Output of a DFT surrogate for possibly hypothetical materials

Calculations on titanium disilicide in contact with gallium nitride (0001) with ML-r2SCAN with HSE06 band edges (remark: this method failed a lab check) yield an electron barrier of 0.55 eV. Calculations on ScRe2 on AlGaN2(000-1) with ML-r2SCAN with HSE06 band edges (remark: this method failed a lab check) yield an electron barrier of 0.75 eV.